amorphous Sr56Si44 oxide; ML-r2SCAN with HSE06's shift (remark: a learned potential made the glass; this method failed a lab check); estimated Tauc gap: 5.65 eV
amorphous Zn82Si18 oxynitride with 62% N; ML-r2SCAN with HSE06's shift (remark: a learned potential made the glass; this method failed a lab check); estimated Tauc gap: 2.31 eV
a-Bi–Ta–Ti–O (19.6 at.% Bi, 9.1 at.% Ta, 6.3 at.% Ti and 64.9 at.% O); ML-r2SCAN with HSE06's shift (remark: a learned potential made the glass; this method failed a lab check); estimated Tauc gap: 3.74 eV
amorphous C90B10 oxynitride with 20% N; ML-r2SCAN with HSE06's shift (remark: a learned potential made the glass; this method failed a lab check); estimated Tauc gap: 4.14 eV
a-Si–B–O–N (34.5 at.% Si, 1.8 at.% B, 47.8 at.% O and 15.9 at.% N); ML-r2SCAN with HSE06's shift (remark: a learned potential made the glass; this method failed a lab check); estimated Tauc gap: 5.60 eV
amorphous Ir92Si8 oxynitride with 50% N; ML-r2SCAN with HSE06's shift (remark: a learned potential made the glass; this method failed a lab check); estimated Tauc gap: 2.75 eV
a-BSe9; ML-r2SCAN with HSE06's shift (remark: a learned potential made the glass; this method failed a lab check); estimated Tauc gap: 1.53 eV
a-Zr–Ga–Al–Si–O–N (18.6 at.% Zr, 10.5 at.% Ga, 8.1 at.% Al, 3.2 at.% Si, 35.8 at.% O and 23.8 at.% N); ML-r2SCAN with HSE06's shift (remark: a learned potential made the glass; this method failed a lab check); estimated Tauc gap: 3.53 eV
a-InGeSe (atomic ratio In:Ge:Se = 26:13:61); ML-r2SCAN with HSE06's shift (remark: a learned potential made the glass; this method failed a lab check); estimated Tauc gap: 1.46 eV
a-B–Y–O (33.2 at.% B, 6.8 at.% Y and 60 at.% O); ML-r2SCAN with HSE06's shift (remark: a learned potential made the glass; this method failed a lab check); estimated Tauc gap: 6.98 eV
a-GeSeS (atomic ratio Ge:Se:S = 18:70:12); ML-r2SCAN with HSE06's shift (remark: a learned potential made the glass; this method failed a lab check); estimated Tauc gap: 1.78 eV
amorphous Al69Cu31 oxide; ML-r2SCAN with HSE06's shift (remark: a learned potential made the glass; this method failed a lab check); estimated Tauc gap: 4.05 eV
a-Al–Hf–Zr–O (18.6 at.% Al, 9.8 at.% Hf, 8 at.% Zr and 63.6 at.% O); ML-r2SCAN with HSE06's shift (remark: a learned potential made the glass; this method failed a lab check); estimated Tauc gap: 5.51 eV
a-MgSbTe (atomic ratio Mg:Sb:Te = 20:15:65); ML-r2SCAN with HSE06's shift (remark: a learned potential made the glass; this method failed a lab check); estimated Tauc gap: 1.04 eV
a-Si–P–O–N (26.9 at.% Si, 6.3 at.% P, 61.5 at.% O and 5.3 at.% N); ML-r2SCAN with HSE06's shift (remark: a learned potential made the glass; this method failed a lab check); estimated Tauc gap: 6.84 eV
a-Si–La–B–O–N (18.7 at.% Si, 14.2 at.% La, 7.7 at.% B, 37.4 at.% O and 22 at.% N); ML-r2SCAN with HSE06's shift (remark: a learned potential made the glass; this method failed a lab check); estimated Tauc gap: 4.49 eV
amorphous Ti47Y46Ga7 oxide; ML-r2SCAN with HSE06's shift (remark: a learned potential made the glass; this method failed a lab check); estimated Tauc gap: 4.40 eV
a-Nb–Si–B–O–N (15.7 at.% Nb, 14.4 at.% Si, 2.6 at.% B, 58.6 at.% O and 8.8 at.% N); ML-r2SCAN with HSE06's shift (remark: a learned potential made the glass; this method failed a lab check); estimated Tauc gap: 3.87 eV
amorphous Si49La41Zr10 oxide; ML-r2SCAN with HSE06's shift (remark: a learned potential made the glass; this method failed a lab check); estimated Tauc gap: 5.96 eV
a-Sn–In–Si–Zn–O (17.9 at.% Sn, 10 at.% In, 5.4 at.% Si, 2.5 at.% Zn and 64.2 at.% O); ML-r2SCAN with HSE06's shift (remark: a learned potential made the glass; this method failed a lab check); estimated Tauc gap: 2.54 eV
amorphous Fe56Lu44 oxide; ML-r2SCAN with HSE06's shift (remark: a learned potential made the glass; this method failed a lab check); estimated Tauc gap: 4.06 eV
a-GaSbTe (atomic ratio Ga:Sb:Te = 7:88:5); ML-r2SCAN with HSE06's shift (remark: a learned potential made the glass; this method failed a lab check); estimated Tauc gap: 0.27 eV
a-GeAsTeS (atomic ratio Ge:As:Te:S = 15:6:20:59); ML-r2SCAN with HSE06's shift (remark: a learned potential made the glass; this method failed a lab check); estimated Tauc gap: 1.44 eV
a-InTeS (atomic ratio In:Te:S = 24:52:24); ML-r2SCAN with HSE06's shift (remark: a learned potential made the glass; this method failed a lab check); estimated Tauc gap: 0.79 eV